Surrogate-model predictions

At the ML-estimated r2SCAN+rVV10 level, a film of Cr3C2 (100) (Pnma) on DyCl3 (010) (Cmcm) (remark: this method failed a lab check: work of separation) shows a W_sep of 1.07 J m-2.
At the ML-estimated r2SCAN+rVV10 level, a film of SrTiO3 (110) (Pm-3m) on BaTiO3 (100) (Amm2) shows a W_sep of 1.35 J m-2.
At the ML-estimated r2SCAN+rVV10 level, a film of Pd (100) (Fm-3m) on V3Sb (100) (Pm-3n) shows a W_sep of 4.41 J m-2.
At the ML-estimated r2SCAN+rVV10 level, a film of BN (100) (F-43m) on MgTi2O5 (110) (Cmcm) shows a W_sep of 2.29 J m-2.